# Estimates from a network trained on simulations for possibly hypothetical materials (not calculations)

1. hexagonal magnesium (Mg) (P6₃/mmc), dilute-limit Ti incorporation: ML-r2SCAN+rVV10 solution energy relative to the elemental solute 0.87 eV
2. orthorhombic RbNbB₂O₆ (Pna2₁): ML-HSE06 optical dielectric constant 2.95
3. rhombohedral RbNaIn₂O₄ (R-3m), vacancy-mediated O self-diffusion, ion charge: -2, path: the easiest: ML-HSE06 on a learned potential's paths Em 0.96 eV
4. BaSb on HfO₂: ML-r2SCAN (remark: a learned potential made the glass) W_sep (unrelaxed) 1.70 J m⁻²